# Learned estimates of DFT results for known or invented materials

[ML-DFT (r2SCAN)] monoclinic Cr₂Ho₂N₉NdW [C2/c, No. 15]: zero-point energy correction = 73.9 meV/atom
[ML-DFT (r2SCAN)] orthorhombic LiGaS₂ (lithium thiogallate) [Pna2₁, No. 33]: zero-point energy correction = 47.4 meV/atom
[ML-DFT (r2SCAN)] rhombohedral B₂BiLaO₆ [R-3, No. 148]: zero-point energy correction = 86 meV/atom
[ML-r²SCAN+U] triclinic Na₅Mn₂GaF₁₂ (sodium manganese gallium fluoride) [P-1, No. 2]: zero-point energy correction = 45.1 meV/atom